| Formula | Theory | Remark | p-type Schottky barrier [eV] |
|---|---|---|---|
| MgRh/Ge(111) stack | ML-r2SCAN with HSE06 band edges | this method failed a lab check | 0.00 |
| FeB4/Ge(001) stack | ML-r2SCAN with HSE06 band edges | this method failed a lab check | 0.06 |